compound	symmetry	system	functional	remark	transition level ε(1+/0) measured from the VBM [eV]
AgHg2AlSe4 (silver mercury aluminum selenide)	No. 82	lithium-for-mercury substitution	ML-HSE06 hybrid DFT	further charges may be stable	0.01
MgTe	F-43m	Al on Mg's site	ML-r2SCAN+rVV10 with HSE06 band edges	further charges may be stable	2.86